Estimates for ideal, clean interfaces

With ML-estimated r²SCAN+rVV10, we obtain for a TaNi3(001)/HfSi(210) junction a work of separation of 3.72 J/m².
Calculations on P63/mmc Ti2InN(0001) on F-43m ZnSe(110) with ML-estimated r²SCAN+rVV10 (remark: this method failed a lab check: work of separation) yield a work of separation of 2.67 J/m².
Calculations on a Sn(100)/DyH2(111) junction with ML-estimated r²SCAN+rVV10 yield a work of separation of 1.38 J/m².
With ML-estimated r²SCAN+rVV10, we obtain for a ScPt(110)/Nb2C(100) junction a work of separation of 2.76 J/m².
Calculations on a NdPt2(110)/TiRu(110) junction with ML-estimated r²SCAN+rVV10 yield a work of separation of 3.77 J/m².
With ML-estimated r²SCAN+rVV10, we obtain for a Pt5Se4(001)/RhSi(111) junction a work of separation of 1.99 J/m².
With ML-estimated r²SCAN+rVV10, we obtain for a LaZn(111)/YNiBi(100) junction (remark: this method failed a lab check: work of separation) a work of separation of 1.91 J/m².
With ML-estimated r²SCAN+rVV10, we obtain for a K(111)/GeSb2Te4(0001) junction (remark: this method failed a lab check: work of separation) a work of separation of 0.92 J/m².
With ML-estimated r²SCAN+rVV10, we obtain for a MoP(10-10)/ZrTe(11-20) junction a work of separation of 2 J/m².
With ML-estimated r²SCAN+rVV10, we obtain for a Hf5Te4(110)/cubic TaN(100) junction a work of separation of 1.39 J/m².
Calculations on a ThTe(111)/Ni3N(0001) junction with ML-estimated r²SCAN+rVV10 yield a work of separation of 3.97 J/m².
Calculations on a MoC(10-10)/PdGa(110) junction with ML-estimated r²SCAN+rVV10 yield a work of separation of 2.92 J/m².
Calculations on a TaNi2(001)/SnO2(100) junction with ML-estimated r²SCAN+rVV10 (remark: this method failed a lab check: work of separation) yield a work of separation of 3.08 J/m².
With ML-estimated r²SCAN+rVV10, we obtain for an Ag2BaSnS4(001)/Ba2ZnAs2(010) junction a work of separation of 0.79 J/m².
With ML-estimated r²SCAN+rVV10, we obtain for a TbHg(111)/Ti2GaC(0001) junction a work of separation of 3.1 J/m².
Calculations on a ZrNi3(0001)/Ir3Si(101) junction with ML-estimated r²SCAN+rVV10 yield a work of separation of 5.21 J/m².
Calculations on a Hf3Al3C5(0001)/AgCuS(010) junction with ML-estimated r²SCAN+rVV10 (remark: this method failed a lab check: work of separation) yield a work of separation of 2.17 J/m².
Calculations on a PtCoO2(0001)/SnWO4(010) junction with ML-estimated r²SCAN+rVV10 (remark: this method failed a lab check: work of separation) yield a work of separation of 1.85 J/m².
Calculations on Y(0001)/Mo2N(001) with ML-estimated r²SCAN+rVV10 (remark: this method has passed no lab check, and failed one on pairs that react) yield a work of separation of 3.21 J/m².
With ML-estimated r²SCAN+rVV10, we obtain for P63/mmc Ti(10-10) on Cmcm V2B3(111) a work of separation of 5.32 J/m².
Calculations on a NdZn(110)/Y2C3(110) junction with ML-estimated r²SCAN+rVV10 yield a work of separation of 1.86 J/m².
With ML-estimated r²SCAN+rVV10, we obtain for a LaAsTe(101)/CaGa2As2(11-20) junction a work of separation of 0.64 J/m².
With ML-estimated r²SCAN+rVV10, we obtain for I4/mcm CoSn2(100) on R-3m KLaO2(0001) (remark: this method failed a lab check: work of separation) a work of separation of 0.42 J/m².
With ML-estimated r²SCAN+rVV10, we obtain for a NiAs(10-10)/ZrRh3(111) junction a work of separation of 3.28 J/m².
Calculations on La(111)/B-terminated MgB2(10−14) with ML-estimated r²SCAN+rVV10 (remark: this method has passed no lab check, and failed one on pairs that react) yield a work of separation of 2.48 J/m².
Calculations on a Cu2CdSnS4(001)/PrOI(001) junction with ML-estimated r²SCAN+rVV10 yield a work of separation of 0.3 J/m².
With ML-estimated r²SCAN+rVV10, we obtain for a Ba3SnO(100)/NbP(001) junction a work of separation of 2.1 J/m².
With ML-estimated r²SCAN+rVV10, we obtain for a BaTiSi3O9(0001)/cubic C(111) junction a work of separation of 2.6 J/m².
With ML-estimated r²SCAN+rVV10, we obtain for an YH2(110)/LiO(10-12) junction (remark: this method failed a lab check: work of separation) a work of separation of 4.64 J/m².
With ML-estimated r²SCAN+rVV10, we obtain for P6/mmm TiB2(10-11) on Cmcm NbB(111) a work of separation of 5.13 J/m².
With ML-estimated r²SCAN+rVV10, we obtain for Fm-3m ScAs(100) on Pm-3m BaNbO3(100) a work of separation of 1.18 J/m².
Calculations on a LaRh2(110)/Ti2AlN(0001) junction with ML-estimated r²SCAN+rVV10 yield a work of separation of 4.45 J/m².